Calculated results with some random noise added

According to approximate hybrid DFT (HSE06), Au on Si's site next to interstitial Na in diamond cubic Si [Fd-3m] has a (-/0) CTL below the CBM of 0.21 eV.
According to approximate hybrid DFT (HSE06), a defect pair of N incorporated on the O sublattice and Sc incorporated on the Zr sublattice (NO–ScZr) in monoclinic ZrO2 (remark: N_O–Sc_Zr(+4) may not be converged; the host may rearrange around N_O–Sc_Zr(+3)) has a (3+/4+) CTL below the CBM of 4.19 eV.